Surrogate-model predictions

{"compound": "Pm-3m ZrRu (100)/Pm-3m RbGeI3 (100) junction", "method": "surrogate r2SCAN+rVV10", "remark": "this method failed a lab check: work of separation", "interfacial work of separation [J m⁻²]": 2.36}
{"compound": "P63/mmc Mg(10-10) on Pm-3m YbIn(110)", "method": "surrogate r2SCAN+rVV10", "interfacial work of separation [J m⁻²]": 1.59}
{"compound": "P63/mmc PdTe (0001)/Fm-3m TiN (100) junction", "method": "surrogate r2SCAN+rVV10", "interfacial work of separation [J m⁻²]": 1.55}
{"compound": "P-3m1 Ta2C (01-11)/Pm-3n Nb3Ge (111) junction", "method": "surrogate r2SCAN+rVV10", "interfacial work of separation [J m⁻²]": 3.84}
{"compound": "P63/mmc Ti2GaC (0001)/Fddd TiSi2 (001) junction", "method": "surrogate r2SCAN+rVV10", "interfacial work of separation [J m⁻²]": 4.31}
{"compound": "Fm-3m LaTe (100)/P6/mmm NbAu2 (10-10) junction", "method": "surrogate r2SCAN+rVV10", "interfacial work of separation [J m⁻²]": 2.43}
{"compound": "I4/mcm W2B (101)/P6/mmm HfB2 (11-20) junction", "method": "surrogate r2SCAN+rVV10", "interfacial work of separation [J m⁻²]": 5.39}
{"compound": "P4/mmm NbRu(101) on I4/mmm Tb2O2Te(102)", "method": "surrogate r2SCAN+rVV10", "remark": "this method failed a lab check: work of separation", "interfacial work of separation [J m⁻²]": 1.76}
{"compound": "P-6m2 ZrTe(11-20) on Im-3m K(110)", "method": "surrogate r2SCAN+rVV10", "interfacial work of separation [J m⁻²]": 0.61}
{"compound": "R-3 SbI3 (01-12)/I4/mmm KrF2 (101) junction", "method": "surrogate r2SCAN+rVV10", "interfacial work of separation [J m⁻²]": 0.37}
{"compound": "Fd-3m Ge(100) on Fm-3m YN(100)", "method": "surrogate r2SCAN+rVV10", "interfacial work of separation [J m⁻²]": 1.16}
{"compound": "Pnma MoGe2 (001)/I4/mmm In (110) junction", "method": "surrogate r2SCAN+rVV10", "interfacial work of separation [J m⁻²]": 2.34}